Properties predicted by machine learning:

[ML-r2SCAN and r2SCAN+rVV10] rhombohedral CsPrTe2 in #166: static permittivity = 12.4
[ML-r2SCAN] tetragonal Zr3V2Pt4 in #140, one vanadium and one zirconium atom with their lattice sites swapped, charge: 0: energy to exchange two nearby atoms = 1.03 eV
[ML-r2SCAN+rVV10] monoclinic As2Se2S in #14: mean electron mass = 0.54 m_e
[ML-HSE06] amorphous La0.63Si0.29Al0.08O1.14N0.34 (remark: a learned potential made the glass): estimated gap with tail states = 4.05 eV
[ML-r2SCAN] amorphous Ta77Hf14Nb6N3 (remark: a learned potential made the glass): formation energy = 0.10 eV/atom
[ML-r2SCAN with HSE06 band edges] Rb2Zn2BSbP2 in C2/m, Sn on Sb's site (remark: further charges may be stable): transition level above valence band (0/-1) = 0.45 eV
[ML-r2SCAN with HSE06's shift] amorphous SiO2-Na2O-ZrO2 (22.7 mol% Na2O and 7.4 mol% ZrO2, balance SiO2) (remark: a learned potential made the glass; this method failed a lab check): estimated Tauc gap = 5.81 eV
[ML-r2SCAN+rVV10] (010)-oriented triclinic Al7Si16AsO48 surface in #1: surface energy = 0.20 J/m2
[ML-r2SCAN+rVV10 with HSE06 band edges] ML PtS2/Sb (0001) interface (remark: this method failed a lab check): electron barrier = 0.45 eV
[ML-r2SCAN+rVV10 with HSE06 band edges] Pnma Ni2Si(101) on P-3m1 AgScSe2(10-10) (remark: this method failed a lab check): electron barrier = 0.75 eV
[ML-r2SCAN] orthorhombic ZnGa2Se4 (zinc selenogallate) in #63: energy of formation = -0.69 eV/atom
[ML-r2SCAN] amorphous Ni70W21Ti9 (remark: a learned potential made the glass): formation energy = 0.01 eV/atom
[ML-PBEsol] rhombohedral ScMo6Se6S2 in #148: bulk modulus = 82 GPa
[ML-r2SCAN+rVV10] triclinic V2H6OSe in #2: hole mass = 5.0 m_e
[ML-r2SCAN] Ni52Ba27Pt21 glass (remark: a learned potential made the glass): density = 8.66 g/cm³
[ML-r2SCAN] Sr3Y2Nb2Sb2P4 in I4/mmm: plasma frequency = 2.57 eV
[ML-r2SCAN+rVV10] amorphous Hf0.59Al0.41O1.26N0.36 (remark: a learned potential made the glass): formation energy = -3.06 eV/atom
[ML-r2SCAN+rVV10] TiAl-ended antiperovskite-type Ti3AlN (001)/Rh (111) interface (remark: this method failed a lab check): work of separation = 5.10 J/m²
[ML-r2SCAN] trigonal Sr3NiNb2O9 (strontium nickel niobate) in #165, (0001) surface plane: surface energy = 1.14 J/m2
[ML-r2SCAN+rVV10] tetragonal Mg(ClO2)2·6H2O in #137: mean electron mass = 3.0 m_e
[ML-optB86b-vdW] AgAsO3 in R-3: estimated band gap = 0.53 eV
[ML-r2SCAN] YMgAlGeO6 in P21/c: hole mass = 5.0 m_e
[ML-r2SCAN with HSE06 band edges] ZnBeHf2N4 in I-4, Zn vacancy, in the growth that favours it most (remark: further charges may be stable): formation energy with Fermi level in mid gap = 3.68 eV
[ML-r2SCAN] orthorhombic HfCoRhCu in #38: plasma frequency = 3.03 eV
[ML-r2SCAN] monoclinic zinc diarsenide, neutral Zn monovacancy (VZn), Zn-rich: defect formation energy = 1.98 eV
[ML-r2SCAN] Ca2NiSn2 in Fmmm: plasma frequency = 3.16 eV
[ML-r2SCAN] TaMo2AlC4 in Pmmm: estimated band gap = 0.00 eV
[ML-r2SCAN] trigonal ZnGe2Cl6 in #162: bulk modulus = 16.0 GPa
[ML-HSE06 with spin-orbit coupling where it matters, over all directions] orthorhombic SrZnGeSe4 in #40: mean electron mass = 0.45 m_e
[ML-r2SCAN+rVV10 with HSE06 band edges] F-43m GaP(110) on P63/mmc MoTe2(0001): valence offset (film less substrate) = -0.54 eV
[ML-r2SCAN+rVV10] orthorhombic perovskite-type SrSnO3 (001)/Zn (0001) interface (remark: this method failed a lab check): work of separation = 0.93 J/m²
[ML-r2SCAN] (411)-oriented cubic Zr4Sb3 surface in #220: surface energy = 1.25 J/m2